Task: estimate the ML-r2SCAN+rVV10 with HSE06 band edges result for P21/c Co2Al9(101) on P212121 Ag2GeO3(001) (remark: this method failed a lab check).
Answer: electron injection barrier -0.09 eV

Task: estimate the ML-r2SCAN+rVV10 with HSE06 band edges result for barium hydride bromide (001) (P4/nmm) with a Cu2SnTe3(010) (Imm2) overlayer (remark: this method failed a lab check).
Answer: electron injection barrier 2.55 eV

Q: What does ML-r2SCAN+rVV10 with HSE06 band edges give for Fm-3m Fe3Si(100) on P63/mmc WSe2(0001) (remark: this method failed a lab check)?
A: The electron injection barrier is 0.54 eV.

Task: estimate the ML-r2SCAN+rVV10 with HSE06 band edges result for zinc sulfide (110) (F-43m) with an Y2BiO2(001) (I4/mmm) overlayer (remark: this method failed a lab check).
Answer: electron injection barrier 0.91 eV

Q: What does ML-r2SCAN+rVV10 with HSE06 band edges give for InGaP2(112) (P-4m2) [zincblende (110)] with an Ir3Si4(100) (Pnma) overlayer, lattice match 4 (remark: this method failed a lab check)?
A: The electron injection barrier is 0.99 eV.

Q: What does ML-r2SCAN+rVV10 with HSE06 band edges give for Si2CN4(100) (Aea2) with a copper germanium telluride (101) (Imm2) overlayer (remark: this method failed a lab check)?
A: The electron injection barrier is 3.49 eV.

Q: What does ML-r2SCAN+rVV10 with HSE06 band edges give for potassium hexafluorosilicate (111) (Fm-3m) with a ditantalum nitride (10-10) (P-31m) overlayer (remark: this method failed a lab check)?
A: The electron injection barrier is 2.37 eV.

Task: estimate the ML-r2SCAN+rVV10 with HSE06 band edges result for I4/mmm In(101) on Fm-3m MgSe(100) (remark: this method failed a lab check).
Answer: electron injection barrier 0.83 eV

Task: estimate the ML-r2SCAN+rVV10 with HSE06 band edges result for calcium oxide (100) (Fm-3m) with a carbon(0001) (P63/mmc) overlayer (remark: this method failed a lab check).
Answer: electron injection barrier 4.40 eV

Task: estimate the ML-r2SCAN+rVV10 with HSE06 band edges result for titanium nickel tin (110) (F-43m) with a Ni5Ge3(100) (C2) overlayer (remark: this method failed a lab check).
Answer: electron injection barrier 0.07 eV

Q: What does ML-r2SCAN+rVV10 with HSE06 band edges give for calcium titanate (010) (Pnma) with a tungsten mononitride (0001) (P-6m2) overlayer (remark: this method failed a lab check)?
A: The electron injection barrier is 0.47 eV.

Q: What does ML-r2SCAN+rVV10 with HSE06 band edges give for gallium phosphide (110) (F-43m) with a silver(111) (Fm-3m) overlayer (remark: this method failed a lab check)?
A: The electron injection barrier is 1.33 eV.